Estimated by a model fitted to DFT

Calculations on B migration by the vacancy mechanism in TaN (P-6m2) (WC-type, on Ta's site, paired with a vacancy of Ta) with ML-predicted r²SCAN yield a migration barrier of 3.16 eV.